Calculated results with some random noise added

{"compound": "SiGe", "space_group": "F-43m", "system": "mobile interstitial P [+1], ordered zinc-blende", "method": "approximate r2SCAN", "kinetic barrier to long-range diffusion (in all three dimensions) [eV]": 0.43}
{"compound": "CdTe", "space_group": "F-43m", "system": "migration of interstitial Zr, zinc-blende, charge +2, unpaired electrons: 2", "method": "approximate r2SCAN", "remark": "The search reached its limit of time before it had tried every likely hop, so a lower path is likelier than usual; If the spin changes on the way, to 0 unpaired electrons, the barrier in r2SCAN could be as low as 0.86 eV", "migration enthalpy (in all three dimensions) [eV]": 1.52}
{"compound": "InGaAs2", "space_group": "P-4m2", "system": "Se migration by the vacancy mechanism, ordered zinc-blende, on As's site, paired with a vacancy of As, charge +2", "method": "approximate HSE06", "remark": "The guest and the vacancy have formal charges of one sign, so they may repel, and be kept together only by the definition", "migration energy (within the (0 0 1) plane) [eV]": 2.37}
{"compound": "silicon", "system": "S(i) in charge state 0", "method": "approximate r2SCAN", "rate-limiting migration barrier (in all three dimensions) [eV]": 1.91}